None of the values below was calculated or measured; each is a machine-learned estimate of what the named method would yield. Some random noise has been added.

Note that the surrogate r2SCAN relaxed film-substrate work of separation for the TiAl(101)/CaZrO3(001) (orthorhombic perovskite structure) interface after the addition of 6.5 atoms/nm² of O (remark: not checked against measurements) is 1.0 J/m².
Within the surrogate r2SCAN+rVV10 approximation, the relaxed film-substrate work of separation for the Rh(111)/delafossite-type PdCoO2(01-12) junction incorporating a sheet density of 1.2e15 Cr atoms per cm² (remark: this method has passed no lab check, and failed one on pairs that react) takes the value about 3.9 J/m².
We report the surrogate r2SCAN relaxed separation work for Ru(0001) in contact with rock salt-type LiF(001) across an interface containing F at 3/4 monolayer coverage (remark: not checked against measurements) as 0.1 J/m².
For the In(101)/HfSi(111) (FeB structure) boundary decorated with 2.1 atoms/nm² of Cl (remark: this method has passed no lab check, and failed one on pairs that react), the surrogate r2SCAN+rVV10 film-substrate work of separation (including relaxation, with the impurity remaining on the surface where it is more stable) is 0.9 J/m².
When Be(0001) in contact with rhombohedral MoB2-type MoB2(10-14) across an interface containing 5.7 atoms of Cl per square nanometre (remark: not checked against measurements) is treated with surrogate r2SCAN, the relaxed work of adhesion is 0.03 J/m².
Next is In(101) on NiSi(011) (MnP structure) with 5.0 atoms/nm² of F trapped beneath the film (remark: this method has passed no lab check, and failed one on pairs that react), where surrogate r2SCAN+rVV10 puts the relaxed interfacial work of separation at about 0.9 J/m2.
